At the ML-r2SCAN level, a (0001)-oriented surface of Co3Al2Si (cobalt aluminum silicide) (space group P-3m1) shows a work function of 4.6 eV.

At the ML-r2SCAN+rVV10 level, AlN(11-20) on top of SnSe(010) (Cmcm), coincidence cell 2 (remark: this method failed a lab check) shows a work of separation of 0.7 J/m².

According to ML-r2SCAN with HSE06 band edges, the point defect Rh_Mg in Ag2MgSnS4 (silver magnesium tin sulfide) (space group I-4) (in the growth that favours it most) (remark: further charges may be stable) has a formation energy with Fermi level in mid gap of 1.4 eV.

At the ML-r2SCAN level, the neutral point defect V_O in ScTaO4 (scandium orthotantalate) (space group Pnc2) (O-rich) shows a formation energy of 6.8 eV.

According to ML-r2SCAN with HSE06's shift, amorphous As41Ag39Zn20 oxide (remark: a learned potential made the glass; this method failed a lab check) has a predicted Tauc gap of 2.7 eV.

At the ML-r2SCAN level, the (01-13) InSbSe surface (space group P3m1) shows a surface energy of 0.4 J/m2.

According to ML-r2SCAN+rVV10 with HSE06 band edges, the Ti3InN(100)/NaMgAs(001) interface (remark: this method failed a lab check) has an electron barrier of 0.1 eV.

At the ML-r2SCAN level, Hf(HPO4)2 (space group I41cd) (remark: without LO-TO splitting) shows a highest zone-center phonon frequency of 3497 cm-1.

According to ML-r2SCAN, the Ti(Co) alloy at 650 K has a free energy of segregation to grain boundaries of -0.7 eV.

According to ML-r2SCAN, quasi-harmonic to first order, CaPt6B4 (space group P6/mmm) has a mean linear thermal expansion at 300 K by r2SCAN of 9 10⁻⁶/K.

At the ML-r2SCAN level, Mg4Ti9InN12 (magnesium titanium indium nitride) (space group P-3m1) shows a phonon-limited resistivity at 300 K of 59 μΩ cm.

According to ML-r2SCAN, a (01-12)-oriented surface of NiHfBr6 (nickel hafnium bromide) (space group R-3) has an ionization energy of 7.2 eV.

At the ML model of the study of adsorption in HSE06+D4 (starting from r2SCAN's structures) level, a (10-11)-oriented surface of MnScHf3N5 (manganese scandium hafnium nitride) (space group P3m1) shows an adsorption energy of S by HSE06+D4 of -2.7 eV.

According to ML-HSE06, ordered NaW3Se1.5S1.5 (space group P21) has a predicted band gap of 0.6 eV.

At the ML-r2SCAN level, CdSi2MoS4O4 (space group C2/c) shows a predicted band gap of 1.3 eV.

At the ML model of a learned potential level, a-AlSiTiOxNy (Al:Si:Ti = 55:36:9, O:N = 64:36) shows a density of 2.9 g/cm³.